{"formula": "non-crystalline Ge11Se66S23 (at.%)", "xc": "ML-DFT-r2SCAN", "remark": "a learned potential made the glass", "ε_s": 6.86}
{"formula": "I4/m Ti5Te4(100) on Fd-3m ZnFe2O4(110)", "xc": "ML-r²SCAN+rVV10 with HSE06 band edges", "remark": "this method failed a lab check", "n-type Schottky barrier [eV]": 0.78}
{"formula": "C17H16O", "sg": "P2_1", "xc": "ML-DFT-HSE06", "ion-clamped dielectric constant": 2.89}
{"formula": "Ca1 Hf1 La2 O6", "sg": "R3", "xc": "ML-DFT-r2SCAN", "enthalpy of formation [eV atom⁻¹]": -3.65}
{"formula": "Zr4Cr2NO2", "sg": "F-43m", "xc": "ML-DFT-r2SCAN", "shear elastic modulus [GPa]": 105}
{"formula": "amorphous Si55Al31Hf14 oxynitride with 14% N", "xc": "ML-r²SCAN+rVV10", "remark": "a learned potential made the glass", "Young's modulus E [GPa]": 113}
{"formula": "Cs4SnGe8", "sg": "I-4", "xc": "ML-HSEsol", "estimated band gap [eV]": 1.88}
{"formula": "non-crystalline Si0.7Sr0.19Ti0.11O1.65N0.11", "xc": "ML-DFT-r2SCAN", "remark": "a learned potential made the glass", "estimated bandgap energy with band tails included [eV]": 2.86}